Approximate values from a learned model:

ML-r²SCAN with HSE06 band edges run on CuNbS3 [Pnma], P on S's site, in the growth that favours it most (remark: further charges may be stable) finished: defect formation energy with E_F halfway between the VBM and CBM = 1.74 eV
ML-r²SCAN run on amorphous Al₂O₃-doped SiO₂ (16.3 mol% Al₂O₃) (remark: a learned potential made the glass) finished: formation energy per atom = -2.94 eV per atom
ML-r²SCAN with hybrid band edges run on interface between a-Si₀.₇Be₀.₃O₁.₇ and InGaAs₂ (remark: a learned potential made the glass; this method failed a lab check) finished: conduction-band offset ΔE_c (barrier for electrons) = 4.68 eV
ML-r²SCAN run on Co1 Tc1 Zr2 [Fm3̄m] finished: K_0 = 157 GPa
ML-r²SCAN+rVV10 run on ordered ZnSe₀.₂₅S₀.₇₅ [P4̄3m] finished: modulus of rigidity (G) = 33.6 GPa
ML-r²SCAN run on Ag4 Al7 Zn1 [P3̄m1] finished: modulus of rigidity (G) = 37.9 GPa
ML-r²SCAN on a learned potential's paths run on GaAl4N5 [Pmmm], N migration by the vacancy mechanism, path: the easiest finished: E_mig = 2.84 eV
ML-HSE06 run on B8 Cd1 O14 Sr1 [Pm] finished: electronic dielectric constant = 2.74